{"compound": "monolayer HfSe2 on Pt(111)", "method": "ML-r2SCAN+rVV10 with HSE06 band edges", "remark": "this method failed a lab check", "Schottky barrier to the conduction band [eV]": 0.49}
{"compound": "Ag(110)/1L ZrNCl contact", "method": "ML-r2SCAN+rVV10 with HSE06 band edges", "remark": "this method failed a lab check", "Schottky barrier to the conduction band [eV]": 0.08}
{"compound": "1T-TaSe2/1L InSe contact", "method": "ML-r2SCAN+rVV10 with HSE06 band edges", "remark": "this method failed a lab check", "Schottky barrier to the conduction band [eV]": 0.84}
{"compound": "PdBi2/1L WS2 contact", "method": "ML-r2SCAN+rVV10 with HSE06 band edges", "remark": "this method failed a lab check", "Schottky barrier to the conduction band [eV]": 0.34}
{"compound": "TaN(110)/1L Sb2Te3 contact", "method": "ML-r2SCAN+rVV10 with HSE06 band edges", "remark": "this method failed a lab check", "Schottky barrier to the conduction band [eV]": -0.16}
{"compound": "NiSi2(110)/1L arsenene contact", "method": "ML-r2SCAN+rVV10 with HSE06 band edges", "remark": "this method failed a lab check", "Schottky barrier to the conduction band [eV]": 0.68}
{"compound": "RhTe2/1L WSSe (S side down) contact", "method": "ML-r2SCAN+rVV10 with HSE06 band edges", "remark": "this method failed a lab check", "Schottky barrier to the conduction band [eV]": 0.88}
{"compound": "CuZn(110)/1L GeS contact", "method": "ML-r2SCAN+rVV10 with HSE06 band edges", "remark": "this method failed a lab check", "Schottky barrier to the conduction band [eV]": 1.07}
{"compound": "NbSe2/1L WSSe (Se side down) contact", "method": "ML-r2SCAN+rVV10 with HSE06 band edges", "remark": "this method failed a lab check", "Schottky barrier to the conduction band [eV]": 1.97}
{"compound": "monolayer InSe on VSe2", "method": "ML-r2SCAN+rVV10 with HSE06 band edges", "remark": "this method failed a lab check", "Schottky barrier to the conduction band [eV]": 1.05}
{"compound": "IrTe2/1L GeS contact", "method": "ML-r2SCAN+rVV10 with HSE06 band edges", "remark": "this method failed a lab check", "Schottky barrier to the conduction band [eV]": 1.69}
{"compound": "Ta2Se/1L h-BN contact", "method": "ML-r2SCAN+rVV10 with HSE06 band edges", "remark": "this method failed a lab check", "Schottky barrier to the conduction band [eV]": 2.65}
{"compound": "In(001)/1L MoSSe (Se side down) contact", "method": "ML-r2SCAN+rVV10 with HSE06 band edges", "remark": "this method failed a lab check", "Schottky barrier to the conduction band [eV]": 0.67}
{"compound": "monolayer Bi2Te3 on RhTe2", "method": "ML-r2SCAN+rVV10 with HSE06 band edges", "remark": "this method failed a lab check", "Schottky barrier to the conduction band [eV]": -0.23}
{"compound": "Nb2CS2/1L ZrNCl contact", "method": "ML-r2SCAN+rVV10 with HSE06 band edges", "remark": "this method failed a lab check", "Schottky barrier to the conduction band [eV]": 1.11}
{"compound": "IrO2(110)/1L phosphorene contact", "method": "ML-r2SCAN+rVV10 with HSE06 band edges", "remark": "this method failed a lab check", "Schottky barrier to the conduction band [eV]": 0.30}
{"compound": "Mg(0001)/1L HfS2 contact", "method": "ML-r2SCAN+rVV10 with HSE06 band edges", "remark": "this method failed a lab check", "Schottky barrier to the conduction band [eV]": 0.26}
{"compound": "In(101)/1L BiOCl contact", "method": "ML-r2SCAN+rVV10 with HSE06 band edges", "remark": "this method failed a lab check", "Schottky barrier to the conduction band [eV]": -0.31}
{"compound": "monolayer WS2 on Nb2CS2", "method": "ML-r2SCAN+rVV10 with HSE06 band edges", "remark": "this method failed a lab check", "Schottky barrier to the conduction band [eV]": 1.76}
{"compound": "Mg(0001)/1L ZrS3 contact", "method": "ML-r2SCAN+rVV10 with HSE06 band edges", "remark": "this method failed a lab check", "Schottky barrier to the conduction band [eV]": 0.01}
{"compound": "Bi(01-12)/1L GaSe contact", "method": "ML-r2SCAN+rVV10 with HSE06 band edges", "remark": "this method failed a lab check", "Schottky barrier to the conduction band [eV]": 0.80}
{"compound": "Au(111)/1L MoSSe (S side down) contact", "method": "ML-r2SCAN+rVV10 with HSE06 band edges", "remark": "this method failed a lab check", "Schottky barrier to the conduction band [eV]": 0.44}
{"compound": "TiSe2/1L arsenene contact", "method": "ML-r2SCAN+rVV10 with HSE06 band edges", "remark": "this method failed a lab check", "Schottky barrier to the conduction band [eV]": 1.67}
{"compound": "Mg(0001)/1L MoSSe (S side down) contact", "method": "ML-r2SCAN+rVV10 with HSE06 band edges", "remark": "this method failed a lab check", "Schottky barrier to the conduction band [eV]": 0.30}